Surrogate-model predictions

| Crystal | Functional | Work of separation [J/m²] |
|---|---|---|
| SmRh(110)/Ta2Ni(211) stack | estimated r2SCAN+rVV10 | 3.74 |
| Pnnm RuAs2(010) on P63/mmc K3Sb(0001) | estimated r2SCAN+rVV10 | 0.69 |